Zn3GeTe2F6 (C2), T/K = 300 by ML-DFT (r2SCAN) -> lattice thermal conductivity without isotope scattering 1.42 W/(m·K)
Be6Ge2SnO12 (P1), temperature: 300 by ML-DFT (r2SCAN) -> isotope-pure κ_ph at T = 300 K, averaged over directions (BTE, r2SCAN) 24.4 W/(m·K)
CeCs2S3 (Cmcm) by ML-DFT (r2SCAN) -> isotope-pure κ_ph at T = 300 K, averaged over directions (BTE, r2SCAN) 0.84 W/(m·K)
Fe3CuO5 (P-62m), T/K = 300 by ML-r2SCAN+U -> lattice thermal conductivity without isotope scattering 9.7 W/(m·K)
Sc3InSe6 (Pna21) by ML-r2SCAN+rVV10 -> isotope-pure κ_ph at T = 300 K, averaged over directions (BTE, r2SCAN) 1.24 W/(m·K)
LaTlTeSe (F-43m), T/K = 300 by ML-DFT (r2SCAN) -> lattice thermal conductivity without isotope scattering 0.96 W/(m·K)
LuAP (I4/mcm), T/K = 300 by ML-DFT (r2SCAN) -> lattice thermal conductivity without isotope scattering 6.2 W/(m·K)
CrTa2MoO6 (R3), at 300 K by ML-r2SCAN+U -> lattice thermal conductivity without isotope scattering 12.7 W/(m·K)
CdCaBaSbAs (Cmc2_1), T/K = 300 by ML-r2SCAN+rVV10 -> lattice thermal conductivity without isotope scattering 1.68 W/(m·K)
H2TiTa6O18 (R-3), T/K = 300 by ML-DFT (r2SCAN) -> lattice thermal conductivity without isotope scattering 3.4 W/(m·K)
NbCaNaKAs3 (Pnma) by ML-r2SCAN+rVV10 -> isotope-pure κ_ph at T = 300 K, averaged over directions (BTE, r2SCAN) 1.47 W/(m·K)
MgGeS2 (P3m1), at 300 K by ML-r2SCAN+rVV10 -> lattice thermal conductivity without isotope scattering 5.9 W/(m·K)
Li2NbVS4 (P-6m2), at 300 K by ML-DFT (r2SCAN) -> lattice thermal conductivity without isotope scattering 9.8 W/(m·K)
potassium zinc fluoride (Pnma), T/K = 300 by ML-DFT (r2SCAN) -> lattice thermal conductivity without isotope scattering 2.19 W/(m·K)
ZnRb2SiSe3S (Cm) by ML-DFT (r2SCAN) -> isotope-pure κ_ph at T = 300 K, averaged over directions (BTE, r2SCAN) 0.92 W/(m·K)
cobalt phosphosulfide (Pmn2_1) by ML-r2SCAN+rVV10 -> isotope-pure κ_ph at T = 300 K, averaged over directions (BTE, r2SCAN) 63 W/(m·K)
VMgBi2O6 (P2_1/c), T/K = 300 by ML-r2SCAN+U -> lattice thermal conductivity without isotope scattering 2.18 W/(m·K)
Ga6Cd2MgTe12 (Cc) by ML-r2SCAN+rVV10 -> isotope-pure κ_ph at T = 300 K, averaged over directions (BTE, r2SCAN) 2.27 W/(m·K)
Sn7TiS16 (Immm) by ML-DFT (r2SCAN) -> isotope-pure κ_ph at T = 300 K, averaged over directions (BTE, r2SCAN) 5.7 W/(m·K)
SnGa2In2MgO8 (Fmm2), T/K = 300 by ML-DFT (r2SCAN) -> lattice thermal conductivity without isotope scattering 4.7 W/(m·K)
ZnCaSe2 (P3m1), temperature: 300 by ML-DFT (r2SCAN) -> isotope-pure κ_ph at T = 300 K, averaged over directions (BTE, r2SCAN) 3.5 W/(m·K)
CuSc2LiRb4P4 (I222), T/K = 300 by ML-DFT (r2SCAN) -> lattice thermal conductivity without isotope scattering 1.27 W/(m·K)
ZnGa2S4 (I-4) by ML-r2SCAN+rVV10 -> isotope-pure κ_ph at T = 300 K, averaged over directions (BTE, r2SCAN) 15.5 W/(m·K)
SO3 (Ama2), temperature: 300 by ML-DFT (r2SCAN) -> isotope-pure κ_ph at T = 300 K, averaged over directions (BTE, r2SCAN) 2.20 W/(m·K)
TbSeBr (P2_1/c) by ML-r2SCAN+rVV10 -> isotope-pure κ_ph at T = 300 K, averaged over directions (BTE, r2SCAN) 1.71 W/(m·K)
W3Sn2TiS10O5 (Cmcm), T/K = 300 by ML-r2SCAN+U -> lattice thermal conductivity without isotope scattering 6.1 W/(m·K)
sodium orthothiosilicate (P-42_1c), T/K = 300 by ML-DFT (r2SCAN) -> lattice thermal conductivity without isotope scattering 1.10 W/(m·K)
InTlS3 (P6_3cm) by ML-DFT (r2SCAN) -> isotope-pure κ_ph at T = 300 K, averaged over directions (BTE, r2SCAN) 1.31 W/(m·K)
Zn2GeS4 (I-4), temperature: 300 by ML-DFT (r2SCAN) -> isotope-pure κ_ph at T = 300 K, averaged over directions (BTE, r2SCAN) 12.1 W/(m·K)
YNbO4 (C2/c), at 300 K by ML-DFT (r2SCAN) -> lattice thermal conductivity without isotope scattering 4.9 W/(m·K)
Al2ZnSiN4 (Pmn2_1), T/K = 300 by ML-DFT (r2SCAN) -> lattice thermal conductivity without isotope scattering 73 W/(m·K)
LuK3F6 (P-1), T/K = 300 by ML-DFT (r2SCAN) -> lattice thermal conductivity without isotope scattering 0.99 W/(m·K)